Surrogate-model predictions for materials that may not exist (not calculations):

Task: estimate the ML-r²SCAN+rVV10 result for the ML HfS<sub>2</sub>/Ti<sub>3</sub>C<sub>2</sub>Cl<sub>2</sub> interface.
Answer: work of separation without relaxation 0.24 J m-2